{"formula": "Sc3TeO2Cl (33-2)", "sg": "Cc", "xc": "ML-r2SCAN+rVV10", "ionization potential (IP) [eV]": 3.78}